Rough figures, taken from calculations and perturbed at random

Q: What does approximate HSE06 hybrid DFT give for Cd on Ga's site next to interstitial H in wurtzite GaN (space group P63mc)?
A: The complex binding energy (Fermi energy at mid-gap, positive if bound) is 1.56 eV.

Q: What does approximate HSE06 hybrid DFT give for a defect pair of a Sc-on-Mg substitution and H at an interstitial site (Sc_{Mg}–H_{i}) in B1 MgO?
A: The complex binding energy (neutral pair from neutral constituents, positive if bound) is 3.4 eV.

Task: estimate the approximate HSE06 hybrid DFT result for a defect pair of a C-on-O substitution and an Y-on-Hf substitution (CO–YHf) in monoclinic HfO2 (space group P21/c, #14).
Answer: complex binding energy (C_{O}^+1 + Y_{Hf}^-1 ⇌ (C_{O}-Y_{Hf})^0, positive if bound) 0.61 eV

Task: estimate the approximate HSE06 hybrid DFT result for a defect pair of a Be-on-Al substitution and a Ti-on-Al substitution (BeAl–TiAl) in wurtzite AlN (space group P63mc, #186).
Answer: (−1/−2) charge transition level above the VBM 5.57 eV

Task: estimate the approximate HSE06 hybrid DFT result for a defect pair of a Mg-on-Zr substitution and a N-on-O substitution (MgZr–NO) in baddeleyite (ZrO2).
Answer: (+3/+2) charge transition level above the VBM 1.16 eV

Q: What does approximate HSE06 hybrid DFT give for a defect pair of a N-on-C substitution and a C vacancy defect (NC–VC) in 4H-SiC (space group P63mc, #186)?
A: The complex binding energy (N_{C}^+1 + Vac_{C}^-2 ⇌ (N_{C}-Vac_{C})^-1, positive if bound) is 1.65 eV.

Q: What does approximate HSE06 hybrid DFT give for a defect pair of a F-on-O substitution and a Mg-on-Si substitution (FO–MgSi) in alpha-quartz SiO2 (remark: the host may rearrange around F_O(0); the host may rearrange around Mg_Si(0))?
A: The complex binding energy (neutral pair from neutral constituents, positive if bound) is 6.17 eV.

Q: What does approximate HSE06 hybrid DFT give for a defect pair of a Si-on-Al substitution and an O vacancy defect (SiAl–VO) in corundum (Al2O3) (remark: Si_Al–v_O can rearrange into a lower defect)?
A: The complex binding energy (Si_{Al}^+1 + Vac_{O}^+2 ⇌ (Si_{Al}-Vac_{O})^+3, positive if bound) is -0.89 eV.

Task: estimate the approximate HSE06 hybrid DFT result for a defect pair of a F-on-O substitution and an O vacancy defect (FO–VO) in bixbyite In2O3 (space group Ia-3, #206).
Answer: (+2/+1) charge transition level above the VBM 2.2 eV

Task: estimate the approximate HSE06 hybrid DFT result for a defect pair of substitutional Al and substitutional N (AlC–NC) in cubic diamond (C).
Answer: complex binding energy (Al_{C}^-1 + N_{C}^-1 ⇌ (Al_{C}-N_{C})^-2, positive if bound) 1.51 eV

Q: What does approximate HSE06 hybrid DFT give for a B-vacancy complex (BSi–VSi) in diamond cubic Si?
A: The complex binding energy (B_{Si}^-1 + Vac_{Si}^0 ⇌ (B_{Si}-Vac_{Si})^-1, positive if bound) is -0.44 eV.

Q: What does approximate r2SCAN meta-GGA give for vanadium diffusing interstitially in tetragonal titanium oxide (TiO2) (space group I41/amd, #141) (anatase, net charge +5)?
A: The migration barrier for 3D diffusion is 1.51 eV.

Task: estimate the approximate HSE06 hybrid DFT result for La on Hf's site in HfZrO4 (space group Pc) (an ordered alloy) (remark: the host may rearrange around La_Hf(+1)).
Answer: (+1/0) charge transition level above the VBM 1.02 eV

Q: What does approximate HSE06 hybrid DFT give for a defect pair of an Y-on-Zr substitution and an O vacancy defect (YZr–VO) in tetragonal ZrSiO4 (space group I41/amd, #141)?
A: The complex binding energy (Y_{Zr}^-1 + Vac_{O}^0 ⇌ (Y_{Zr}-Vac_{O})^-1, positive if bound) is 0.15 eV.

Task: estimate the approximate HSE06 hybrid DFT result for a defect pair of a Ge-on-Y substitution and a Si-on-Y substitution (GeY–SiY) in cubic Y2O3.
Answer: (+2/0) charge transition level above the VBM 3.14 eV

Task: estimate the approximate HSE06 hybrid DFT result for a defect pair of a Ga-on-As antisite defect and an In-on-Ga substitution (GaAs–InGa) in zinc blende GaAs.
Answer: complex binding energy (Ga_{As}^0 + In_{Ga}^0 ⇌ (Ga_{As}-In_{Ga})^0, positive if bound) 0.18 eV

Task: estimate the approximate HSE06 hybrid DFT result for C on N's site next to O on N's site in h-BN (space group P63/mmc).
Answer: complex binding energy (neutral pair from neutral constituents, positive if bound) 3.97 eV

Task: estimate the approximate HSE06 hybrid DFT result for a defect pair of a Si-on-As substitution and a Si-on-As substitution (SiAs–SiAs) in cubic BAs (space group F-43m, #216).
Answer: (−1/−2) charge transition level above the VBM 0.34 eV

Q: What does approximate HSE06 hybrid DFT give for a defect pair of a Cl-on-O substitution and a Ti-on-Ga substitution (ClO–TiGa) in monoclinic Ga2O3?
A: The complex binding energy (neutral pair from neutral constituents, positive if bound) is -0.01 eV.

Task: estimate the approximate HSE06 hybrid DFT result for Cd on In's site next to Cd on In's site in zinc-blende InP (space group F-43m) (remark: the host may rearrange around Cd_In–Cd_In(+1)).
Answer: (+1/−1) charge transition level above the VBM 0.32 eV